Machine-learning estimates, not calculations

Within ML-predicted r2SCAN+rVV10, a Zr3Si (110) (P42/n)/LaRu2 (110) (Fd-3m) stack is found to have a work of separation W_sep of 4.41 J/m2.

a Fe2O3 (10-11) (R-3c)/YNiSb (110) (F-43m) stack was studied in ML-predicted r2SCAN+rVV10, where its work of separation W_sep equals 2.3 J/m2.

a TmIn3 (100) (Pm-3m)/TiAl (110) (P4/mmm) stack was studied in ML-predicted r2SCAN+rVV10, where its work of separation W_sep equals 2.4 J/m2.

a film of La (111) on CeO2 (110) (fluorite type) was studied in ML-predicted r2SCAN+rVV10 (remark: this method failed a lab check: a work of adhesion's change between two substrates), where its work of separation W_sep equals 2.62 J/m2.